Estimates, from a fitted model

# ML-estimated bandgap [eV]; ML-estimated bulk modulus B [GPa]; ML-estimated Debye θ [K]; ML-estimated highest optical phonon frequency [cm^-1]; ML-estimated volume per atom [Å³/atom]
Tm<sub>2</sub>BeTe<sub>4</sub>: 1.02, 39.6, 185, 348, 29.5
SrSe0.04S0.96: 4.21, 55, 321, 210, 27.3
Y0.4Ho0.6Br3: 4.92, 17.4, 144, 227, 34.9
Gd4ScSbS9: 1.77, 71, 275, 367, 22.0
Pr0.96La0.04AgZnAs2: 0.50, 67, 264, 218, 21.8
ScB<sub>66</sub>: 1.03, 206, 1307, 1176, 7.57
As<sub>0.1</sub>P<sub>0.9</sub>: 0.39, 27.4, 303, 490, 19.95
BaCaMgAs2 (Cmc21): 1.42, 42.2, 276, 282, 28.2
Rb<sub>3</sub>Ti<sub>3</sub>Se<sub>11</sub> (P2<sub>1</sub>/c): 1.13, 20.2, 169, 347, 28.5
PdCl: 1.51, 35.2, 171, 324, 20.4
Mg0.05Cd0.95Se: 1.89, 53, 182, 239, 27.9
Mo0.9Sb0.1S2: 1.69, 53, 298, 482, 18.42
Y2Mg2IO9: 3.81, 138, 527, 762, 12.08
Pr<sub>0.24</sub>Lu<sub>0.76</sub>PO<sub>4</sub>: 8.05, 146, 468, 1091, 12.08
HgRbCl: 3.52, 15.7, 125, 148, 33.9
LaAgSeO: 2.34, 73, 253, 407, 19.79
Sc<sub>6</sub>CrO<sub>12</sub>: 2.84, 169, 583, 804, 11.40
Sn<sub>4</sub>H<sub>26</sub>Br<sub>2.4</sub>Cl<sub>9.6</sub>O<sub>15</sub>: 4.40, 16.7, 234, 2987, 13.67
Mn<sub>2</sub>SiTe<sub>4</sub> (P2<sub>1</sub>/m): 1.14, 27.9, 163, 395, 28.1
CsBeH<sub>3</sub>: 5.18, 14.9, 245, 1741, 17.62
Si0.46Sn0.54O2: 4.86, 176, 612, 999, 11.14
CoBr<sub>3</sub> (R-3): 1.63, 17.7, 156, 271, 25.9
LiLa<sub>3</sub>SiTe<sub>7</sub> (P6<sub>3</sub>): 1.35, 39.4, 189, 371, 30.9
TlSb<sub>3</sub>S<sub>4.8</sub>O<sub>0.2</sub>: 1.68, 23.3, 175, 399, 25.5
Ga<sub>3</sub>Ag<sub>17</sub>P<sub>2</sub>Se<sub>18</sub>: 1.34, 42.1, 154, 356, 23.0
In<sub>2.1</sub>Ti<sub>0.9</sub>P<sub>2</sub>O<sub>8</sub>: 3.38, 68, 338, 1097, 13.57
NaGaSe<sub>2</sub>: 2.93, 30.9, 207, 262, 24.2
Cd0.3Ga0.46P0.7S0.54: 1.82, 59, 291, 426, 21.1
MgAl2O0.15S3.85: 4.26, 72, 442, 523, 18.93
Li2Ga2Ge0.95Si0.05S6: 3.67, 36.7, 318, 483, 21.0
NaTl3Sn3Se8 (P4/nbm): 1.54, 21.2, 144, 245, 29.0
Cu2SiTe4Pd (Pmn21): 0.56, 58, 207, 352, 25.1